Surrogate-model predictions for possibly hypothetical materials (not first-principles results)

When glassy B2O3-SiO2-P2O5 (molar ratio 55.9:30.5:13.6) is calculated with ML-r2SCAN with HSE06's shift (remark: a learned potential made the glass; this method failed a lab check), the estimated Tauc gap is 7.79 eV.
We ran an ML model of a learned potential on amorphous Al37Si33Y30 oxynitride with 19% N and found that its density is 3.62 g/cm³.
When orthorhombic V2Nb4Ta3Zr2B6 [Amm2] is calculated with ML-r²SCAN, the shear modulus is 148 GPa.
When orthorhombic La2HfN4 (lanthanum hafnium nitride) [Pbam] is calculated with ML-r²SCAN, the energy of formation is -1.44 eV/atom.
We ran ML-r²SCAN on the (010) surface of Si16C15N [Cm] and found that its surface energy is 2.66 J/m2.
When monoclinic CsInMo2O8 (cesium indium molybdenum oxide) [P21/m] is calculated with ML-r²SCAN, the estimated band gap is 4.11 eV.
When glassy HfO2-In2O3-ZnO (molar ratio 55.2:22.7:22.1) is calculated with ML-r²SCAN (remark: a learned potential made the glass), the static dielectric constant is 17.6.
When cubic Ag2Ta4KCsO12 [Fm-3m] is calculated with ML-r²SCAN, the electronic permittivity by r2SCAN is 5.39.